Estimates for ideal, clean interfaces

Dy2O3(110) with a TiTc(110) overlayer; ML-r2SCAN+rVV10 (remark: this method failed a lab check: work of separation); interfacial work of separation: 1.96 J/m²
Ba2NF(01-12) with an In2Ge2O7(110) overlayer; ML-r2SCAN+rVV10; interfacial work of separation: 1.04 J/m²
PtF4(100) with a Cu(111) overlayer; ML-r2SCAN+rVV10 (remark: this method failed a lab check: work of separation); interfacial work of separation: 1.64 J/m²
Ir2P(111) with a TaN(11-20) [P-6m2] overlayer; ML-r2SCAN+rVV10; interfacial work of separation: 3.6 J/m²
R-3m Ti5Al2C3(0001) on Pm-3m ThTe(110); ML-r2SCAN+rVV10; interfacial work of separation: 2.6 J/m²
P6/mmm TaB2(10-12) on F-43m BeSe(110); ML-r2SCAN+rVV10 (remark: this method failed a lab check: work of separation); interfacial work of separation: 1.24 J/m²
VRh3(100) with a SiTe2(0001) overlayer; ML-r2SCAN+rVV10; interfacial work of separation: 2.81 J/m²
Pm-3m TmAu(111) on P-3m1 La2O3(0001); ML-r2SCAN+rVV10 (remark: this method failed a lab check: work of separation); interfacial work of separation: 1.4 J/m²
MgMoN2(10-10) with a CaZn2P2(0001) overlayer; ML-r2SCAN+rVV10; interfacial work of separation: 1.27 J/m²
GeSe(100) with a LaTe(100) overlayer; ML-r2SCAN+rVV10 (remark: this method failed a lab check: work of separation); interfacial work of separation: 1.02 J/m²
PtF4(100) with a monoclinic MoO2(100) overlayer; ML-r2SCAN+rVV10 (remark: this method failed a lab check: work of separation); interfacial work of separation: 2.94 J/m²
BiI3(01-12) with a XeF3(10-1) overlayer; ML-r2SCAN+rVV10; interfacial work of separation: 0.25 J/m²
δ-NbN(100) with a LiZn(110) overlayer; ML-r2SCAN+rVV10; interfacial work of separation: 1.55 J/m²
ScN(001) covered by CuPd(110); ML-r2SCAN+rVV10 (remark: this method failed its lab check); interfacial work of separation: 1.78 J/m²
Ti5Si4(100) with a Pt2Ge3(100) overlayer; ML-r2SCAN+rVV10; interfacial work of separation: 3.79 J/m²
I4/mmm WSi2(110) on P-3m1 CaMg2As2(0001); ML-r2SCAN+rVV10 (remark: this method failed a lab check: work of separation); interfacial work of separation: 1.74 J/m²